ML estimates for possibly hypothetical materials

Formula & Space group & Case & Theory & Valence band maximum below the vacuum level [eV] \\
\hline
Cs3In2F9 & Amm2 & (113) surface & ML-r²SCAN+U & 7.7 \\
monoclinic Y$_{2}$GeSe$_{4}$ & C2/m, no. 12 & (100)-oriented surface & ML-r²SCAN+rVV10 & 5.4 \\
trigonal CdReCl$_{6}$ & P3$_{1}$12, no. 151 & (0001)-oriented surface & ML-r²SCAN+rVV10 & 6.9 \\
CoRh2TiO6 & R3 & (11-23) surface & ML-r²SCAN+U & 5.4 \\
TlGdB2O6 & Pmn21 & (210) surface & ML-r²SCAN & 6.5 \\
orthorhombic GeOsSe & Pmn2$_{1}$, no. 31 & (010)-oriented surface & ML-r²SCAN+rVV10 & 5.1 \\
tetragonal Ba$_{3}$MnO$_{5}$ & I4/mcm, no. 140 & (100)-oriented surface & ML-r²SCAN & 2.2 \\
trigonal K$_{2}$SiH$_{6}$ & P$\bar{3}$m1, no. 164 & (0001)-oriented surface & ML-r²SCAN & 3.3 \\
tetragonal CsNaSe & P4/nmm, no. 129 & (001)-oriented surface & ML-r²SCAN & 2.7 \\
monoclinic Rb$_{3}$LaSc$_{2}$Te$_{6}$ & C2/m, no. 12 & (11$\bar{3}$)-oriented surface & ML-r²SCAN+rVV10 & 4.5 \\
rhombohedral K$_{3}$B$_{6}$O$_{10}$Br & R3m, no. 160 & (11$\bar{2}$0)-oriented surface & ML-r²SCAN+rVV10 & 5.5 \\
triclinic Y$_{8}$Mg$_{3}$Se$_{2}$S$_{10}$O$_{3}$ & P1, no. 1 & (010)-oriented surface & ML-r²SCAN+rVV10 & 5.6 \\
monoclinic K$_{2}$U$_{2}$MoO$_{10}$ & P2$_{1}$/c, no. 14 & (11$\bar{3}$)-oriented surface & ML-r²SCAN & 6.4 \\
tetragonal PdPtSe$_{2}$ & P4$_{2}$/m, no. 84 & (101)-oriented surface & ML-r²SCAN+rVV10 & 5.5 \\
rhombohedral SrPbHg$_{6}$Ti$_{8}$O$_{24}$ & R3, no. 146 & (01$\bar{1}$2)-oriented surface & ML-r²SCAN & 6.2 \\
cubic Ca$_{8}$TeS$_{7}$ & Fm$\bar{3}$m, no. 225 & (331)-oriented surface & ML-r²SCAN+rVV10 & 4.6 \\